crystal & symmetry & method & remark & result \\
\hline
monoclinic Te₁₆SeO₄₇ & No. 5 & ML-r2SCAN meta-GGA & - & effective mass of a hole (m*h) 6 m_0 \\
CaO-Ga₂O₃-La₂O₃ glass (molar ratio 68.4:27.6:3.9) & - & ML-r2SCAN+rVV10 & a learned potential made the glass & material density 4.1 g/cm3 \\